Estimates for ideal, clean interfaces

{"compound": "hexagonal La(0001)/Ca2Ge(001) junction", "method": "ML-r2SCAN+rVV10", "remark": "this method failed a lab check: work of separation", "ideal work of separation (W_sep) [J/m2]": 1.29}
{"compound": "Ba(110)/SrO(110) interface", "method": "ML-r2SCAN+rVV10", "remark": "this method failed a lab check: a work of adhesion's change between two substrates", "separation work [J/m2]": 1.09}